Neural-network predictions for possibly hypothetical materials (not first-principles results)

amorphous Hf89Mg7Ni4 oxide
functional: ML-r²SCAN+rVV10
remark: a learned potential made the glass
formation energy: -3.65 eV atom⁻¹

amorphous C49H32Si15N4 at 2.253 g/cm³
functional: ML-r²SCAN+rVV10
remark: a learned potential made the glass
formation energy: 0.15 eV atom⁻¹

melt-quenched amorphous As32Ge21Te47
functional: ML-r²SCAN+rVV10
remark: a learned potential made the glass
formation energy: 0.09 eV atom⁻¹

melt-quenched amorphous Nb0.39La0.31B0.3O1.89
functional: ML-r²SCAN+rVV10
remark: a learned potential made the glass
formation energy: -3.10 eV atom⁻¹

melt-quenched amorphous Ge9La34Sb6Se51
functional: ML-r²SCAN+rVV10
remark: a learned potential made the glass
formation energy: -1.51 eV atom⁻¹

melt-quenched amorphous Zn0.33W0.25Ge0.24In0.18O1.83
functional: ML-r²SCAN+rVV10
remark: a learned potential made the glass
formation energy: -1.89 eV atom⁻¹

amorphous Si52P48 oxide
functional: ML-r²SCAN+rVV10
remark: a learned potential made the glass
formation energy: -2.60 eV atom⁻¹

melt-quenched amorphous Ge12S32Se22Te34
functional: ML-r²SCAN+rVV10
remark: a learned potential made the glass
formation energy: -0.02 eV atom⁻¹

amorphous Mn29As37Se34
functional: ML-r²SCAN+rVV10
remark: a learned potential made the glass
formation energy: -0.28 eV atom⁻¹

melt-quenched amorphous Mg0.58W0.42O1.84
functional: ML-r²SCAN+rVV10
remark: a learned potential made the glass
formation energy: -2.59 eV atom⁻¹

amorphous La46Al33Zr21 oxynitride with 49% N
functional: ML-r²SCAN+rVV10
remark: a learned potential made the glass
formation energy: -2.50 eV atom⁻¹

melt-quenched amorphous La0.66Si0.34O1.67
functional: ML-r²SCAN+rVV10
remark: a learned potential made the glass
formation energy: -3.54 eV atom⁻¹

melt-quenched amorphous Al0.86Ti0.14OxNy (N/(N+O) = 0.4)
functional: ML-r²SCAN+rVV10
remark: a learned potential made the glass
formation energy: -2.44 eV atom⁻¹

amorphous Si0.71Y0.17B0.12Ox
functional: ML-r²SCAN+rVV10
remark: a learned potential made the glass
formation energy: -3.05 eV atom⁻¹

melt-quenched amorphous In8Sb18Te74
functional: ML-r²SCAN+rVV10
remark: a learned potential made the glass
formation energy: -0.02 eV atom⁻¹

amorphous Al66Y23Si11 oxynitride with 29% N
functional: ML-r²SCAN+rVV10
remark: a learned potential made the glass
formation energy: -2.75 eV atom⁻¹

melt-quenched amorphous Sn0.78Ga0.15In0.07O1.89
functional: ML-r²SCAN+rVV10
remark: a learned potential made the glass
formation energy: -1.77 eV atom⁻¹

amorphous Fe54Al21Co7Ga18
functional: ML-r²SCAN
remark: a learned potential made the glass
formation energy: -0.05 eV atom⁻¹

amorphous Fe58Co22Zr20
functional: ML-r²SCAN
remark: a learned potential made the glass
formation energy: 0.01 eV atom⁻¹

melt-quenched amorphous Bi0.47Zr0.38Al0.15O1.69
functional: ML-r²SCAN+rVV10
remark: a learned potential made the glass
formation energy: -2.55 eV atom⁻¹

melt-quenched amorphous Si–C–H (34 at.% Si, 60 at.% C and 6 at.% H, density 2.788 g/cm³)
functional: ML-r²SCAN+rVV10
remark: a learned potential made the glass
formation energy: 0.37 eV atom⁻¹

amorphous P66H34 at 2.146 g/cm³
functional: ML-r²SCAN+rVV10
remark: a learned potential made the glass
formation energy: 0.18 eV atom⁻¹

amorphous In72Mo20Mg8 oxide
functional: ML-r²SCAN+rVV10
remark: a learned potential made the glass
formation energy: -1.99 eV atom⁻¹

melt-quenched amorphous Ga0.34Sn0.34Zn0.2In0.12O1.57
functional: ML-r²SCAN+rVV10
remark: a learned potential made the glass
formation energy: -1.81 eV atom⁻¹

melt-quenched amorphous Co18Si71Zr11
functional: ML-r²SCAN
remark: a learned potential made the glass
formation energy: -0.11 eV atom⁻¹

amorphous Li58In42 oxide
functional: ML-r²SCAN+rVV10
remark: a learned potential made the glass
formation energy: -1.96 eV atom⁻¹

melt-quenched amorphous Hf0.83B0.17O1.915
functional: ML-r²SCAN+rVV10
remark: a learned potential made the glass
formation energy: -3.55 eV atom⁻¹

amorphous Si58Al42 oxynitride with 23% N
functional: ML-r²SCAN+rVV10
remark: a learned potential made the glass
formation energy: -2.55 eV atom⁻¹

melt-quenched amorphous Zr0.94Y0.06O1.97
functional: ML-r²SCAN+rVV10
remark: a learned potential made the glass
formation energy: -3.68 eV atom⁻¹

melt-quenched amorphous Si0.86Ti0.14OxNy (N/(N+O) = 0.13)
functional: ML-r²SCAN+rVV10
remark: a learned potential made the glass
formation energy: -2.70 eV atom⁻¹

a-B23Co66Ta11
functional: ML-r²SCAN
remark: a learned potential made the glass
formation energy: -0.04 eV atom⁻¹

melt-quenched amorphous Ga0.37In0.29Sn0.3Si0.04O1.67
functional: ML-r²SCAN+rVV10
remark: a learned potential made the glass
formation energy: -1.90 eV atom⁻¹